Machine-learning estimates, not calculations

A complex of interstitial F and a Mn atom at an interstitial site in bixbyite Y2O3 was studied in estimated HSE06, where its binding energy of the pair in charge state +1 equals 0.86 eV.
S replacing an O atom paired with Y at a Ga site in monoclinic Ga2O3 was studied in surrogate HSE06, where its energy gain upon S_O(+2) + Y_Ga(0) → S_O–Y_Ga(+2) equals -0.05 eV.
Ti on B's site next to Y on B's site in h-BN (space group P63/mmc) was studied in ML-estimated HSE06, where its binding energy (positive if they attract) (Ti_B(+1) + Y_B(0) → Ti_B–Y_B(+1)) equals 0.79 eV.
Within surrogate HSE06, a P_Ti substitution beside calcium at a titanium site in rutile TiO2 (space group P42/mnm) (remark: shallow levels aren't counted) is found to have a (+1/-1) level measured from the valence band maximum of 0.61 eV.
Within ML-predicted HSE06, a nearest-neighbor pair of a Mo_Sn substitution and indium in place of one tin atom in α-SnO (space group P4/nmm) (remark: shallow levels aren't counted) is found to have a depth of the +1/0 level below the CBM of 0.01 eV.
Substitutional N on the C sublattice paired with Nb in place of one Si atom in 3C-SiC (space group F-43m) was studied in surrogate HSE06, where its binding energy (positive if they attract) (N_C(+1) + Nb_Si(+1) → N_C–Nb_Si(+2)) equals -0.27 eV.
Nb on the Zr sublattice directly beside a single Mn interstitial in monoclinic ZrO2 was studied in ML-predicted HSE06, where its equilibrium binding energy at the host's own trapped hole's level equals -0.49 eV.
Ge on Al's site next to interstitial Al in theta-Al2O3 (space group C2/m) was studied in ML-predicted HSE06, where its binding energy at E_F = the conduction band's bottom equals 1.84 eV.
The first-neighbour pair formed by Mn at an interstitial site and the Sb_Ga substitutional defect in zinc-blende GaAs was studied in ML-estimated HSE06, where its binding energy when E_F lies at mid-gap equals -0.15 eV.
Mg on the Zn site paired with Ta substituting for Zn in wurtzite ZnO (space group P63mc) was studied in estimated HSE06, where its binding energy in the neutral charge state equals 0.01 eV.
La on Al's site next to Zn on Al's site in wurtzite AlN (space group P63mc) was studied in ML-estimated HSE06 (remark: shallow levels aren't counted), where its transition level above valence band (+1/0) equals 0.49 eV.
Ti at a site normally held by Hf next to the Be-on-Hf substitution in HfZrO4 (space group Pc) (an ordered alloy) was studied in surrogate HSE06 (remark: shallow levels aren't counted), where its transition level above valence band (+1/0) equals 0.85 eV.
Within ML-predicted HSE06, Al occupying one Si site immediately neighbouring interstitial Cu in ZrSiO4 (space group I41/amd) (remark: shallow levels aren't counted) is found to have a ε(0/-2) above the valence band maximum of 5.81 eV.
The 1NN complex of Ge occupying one Ga site with a single Be interstitial in wurtzite GaN was studied in ML-HSE06 (remark: shallow levels aren't counted), where its +3/+1 level, VBM-referenced equals 2.68 eV.
Sb replacing a Si atom next to a Fe_i interstitial in diamond cubic Si was studied in ML-HSE06 (remark: shallow levels aren't counted), where its +2/+1 level below the conduction band minimum equals 0.8 eV.
As on Ge's site next to Zn on Ge's site in rutile GeO2 was studied in ML-predicted HSE06 (remark: shallow levels aren't counted), where its charge transition level (+1/0) below the conduction band minimum equals 3.29 eV.
Within ML-HSE06, the Ag_Hf-P_Hf pair in monoclinic HfO2 (space group P21/c) is found to have a fixed-charge binding energy (q = -1) of 1.25 eV.
Within ML-predicted HSE06, Mg on Ce's site next to Zr on Ce's site in cubic CeO2 is found to have a neutral binding energy of 0.51 eV.
Within ML-predicted HSE06, a Li_i interstitial beside a nitrogen atom occupying a germanium site in diamond-cubic Ge (space group Fd-3m) is found to have a binding energy (Fermi level at the conduction band's bottom) of 0.98 eV.
The nearest-neighbour pair of a single Ga vacancy and one Li atom in an interstitial position in zinc-blende GaP was studied in ML-HSE06, where its binding energy for E_F pinned at mid-gap equals 2.08 eV.
An extra Fe atom between lattice sites and Si at a site normally held by N side by side in β-Si3N4 was studied in ML-estimated HSE06 (remark: shallow levels aren't counted), where its depth of the +2/+1 level below the CBM equals 3.62 eV.
Within ML-predicted r2SCAN, mobile interstitial Bi, q = +1 in GaSb (zinc-blende) is found to have a migration barrier of 1.08 eV.
Within ML-HSE06, a chlorine atom at an interstitial site paired with an iron atom at an interstitial site in diamond is found to have an energy lowering upon pairing, Cl_i(-1) + Fe_i(0) → Cl_i–Fe_i(-1) of 2.19 eV.
The Si_Al-C_i pair in cubic AlAs was studied in estimated HSE06, where its binding energy when E_F lies at the conduction band's bottom equals 1.39 eV.
A nearest-neighbor pair of interstitial iron and gallium replacing a phosphorus atom in zinc-blende InP was studied in ML-predicted HSE06, where its binding energy (positive if they attract) (Ga_P(+1) + Fe_i(+1) → Ga_P–Fe_i(+2)) equals 0.57 eV.
Substitutional phosphorus on the scandium sublattice next to a Ni_i interstitial in bixbyite Sc2O3 was studied in ML-predicted HSE06 (remark: shallow levels aren't counted), where its (+3/+2) level measured from the valence band maximum equals 2.57 eV.
The nearest-neighbour pair of substitutional Fe on the Hf site and the La_Hf substitutional defect in zircon-type HfSiO4 was studied in estimated HSE06, where its binding energy associated with Fe_Hf(0) + La_Hf(-1) → Fe_Hf–La_Hf(-1) equals 0.27 eV.
Se on As moving with a neighbouring V_As, q = -2 in InGaAs2 (space group P-4m2) (ordered zinc-blende) was studied in estimated r2SCAN, where its migration energy equals 2.59 eV.
Within surrogate HSE06, Fe on the Si site beside As at an O site in sinoite (Si2N2O) is found to have a binding energy (Fermi level at the conduction band's bottom) of -1.09 eV.
A vanadium interstitial neighboring Al incorporated on the La sublattice in hexagonal lanthana was studied in ML-predicted HSE06, where its pair binding energy ((Al_La-vanadiumᵢ)⁺⁵ formed from Al_La⁰ + vanadiumᵢ⁺⁵, positive if bound) equals 1.34 eV.
A complex of Ca at a B site and an extra, interstitial H atom in zinc-blende BAs was studied in surrogate HSE06 (remark: shallow levels aren't counted), where its transition level above valence band (+1/0) equals 0.07 eV.
Within ML-estimated HSE06, indium in place of one germanium atom paired with an O_i interstitial in zinc-blende SiGe (space group F-43m) (an ordered alloy) is found to have a binding energy with the Fermi level at the valence band's top of 0 eV.